In1 Mg3 N3 (P2_1/c) was studied in ML-r2SCAN, where its static dielectric constant equals 17. Within ML-r2SCAN+U and HSE06, Bi4 O8 Zn1 (Cm) is found to have a static dielectric constant of 36. Mg3P2Se8 (P-4n2) was studied in ML-r2SCAN, where its static dielectric constant equals 7. Ag1 Au1 Br6 Rb2 (I4/mmm) was studied in ML-r2SCAN and r2SCAN+rVV10, where its static dielectric constant equals 16. C14H24Cl12MnBr8Nb6 (Fm-3m) was studied in ML-r2SCAN+rVV10 and HSE06, where its static dielectric constant equals 4.8. ordered Hf0.25Ti0.75SnC2 (I-42d) was studied in ML-r2SCAN, where its static dielectric constant equals 37. Within ML-r2SCAN and r2SCAN+rVV10, C14H8N4S6 (P1) is found to have a static dielectric constant of 4.5. Within ML-r2SCAN and r2SCAN+rVV10, Cs1 Hg1 Rb6 Te18 Tm1 (Pmn2_1) is found to have a static dielectric constant of 13. Within ML-HSE06, O8 P1 Sc2 V1 (I-4m2) is found to have a static dielectric constant of 14. Within ML-r2SCAN+U and HSE06, Ca2MnTiO6 (P21/c) is found to have a static dielectric constant of 41. Within ML-r2SCAN, Sr3MoO6 (R-3) is found to have a static dielectric constant of 15. Within ML-r2SCAN+U and HSE06, B6 Ba2 O12 Zn1 (R-3) is found to have a static dielectric constant of 8. Within ML-r2SCAN+U and HSE06, Ba3 O9 V1 Zr2 (C2/m) is found to have a static dielectric constant of 71. Ag1 In1 Se3 Zr1 (Cmcm) was studied in ML-r2SCAN, where its static dielectric constant equals 100. Within ML-r2SCAN+rVV10, Ca1 Cd7 Te8 (F-43m) is found to have a static dielectric constant of 10. Within ML-r2SCAN+U+rVV10 and HSE06, F2 Sr1 (R-3m) is found to have a static dielectric constant of 7. Within ML-r2SCAN+U, with HSE06's ε∞, FeHfTaO6 (I41md) is found to have a static dielectric constant of 43. Within ML-r2SCAN and r2SCAN+rVV10, BaZn3SnSe (Pnna) is found to have a static dielectric constant of 25. Ag2 Al2 Ge1 O6 (P-1) was studied in ML-r2SCAN, where its static dielectric constant equals 8. Within ML-r2SCAN+U and HSE06, Cd2 Cr1 Mn1 O6 (P-1) is found to have a static dielectric constant of 22. Within ML-r2SCAN+U and HSE06, Ag1 F6 Ir1 Ni1 (P-31c) is found to have a static dielectric constant of 5.0. Within ML-r2SCAN, F6 Sn1 Ti1 (C2/c) is found to have a static dielectric constant of 26. Within ML-r2SCAN and r2SCAN+rVV10, Ba1 Sb1 (P-6m2) is found to have a static dielectric constant of 15. Within ML-r2SCAN and r2SCAN+rVV10, Se1 Sr1 (Fm-3m) is found to have a static dielectric constant of 10. Within ML-r2SCANh, K1 N3 (I4/mcm) is found to have a static dielectric constant of 5.6. Ba3In2As4 (Pnma) was studied in ML-HSEsol, where its static dielectric constant equals 20. CdFeF5·2H2O (Imma) was studied in ML-r2SCAN+U and HSE06, where its static dielectric constant equals 8. Fe2 Ni1 O7 (P2_1) was studied in ML-r2SCAN+U, where its static dielectric constant equals 19. Within ML-r2SCAN, B2 Ca1 Mg1 O8 Sc2 (C2/c) is found to have a static dielectric constant of 15. Within ML-r2SCAN and r2SCAN+rVV10, NaTlCeS3 (P21/m) is found to have a static dielectric constant of 20. Within ML-r2SCAN, Ba1 La2 S4 (Cccm) is found to have a static dielectric constant of 16. KGaSe2 (I4/mcm) was studied in ML-r2SCAN, where its static dielectric constant equals 9.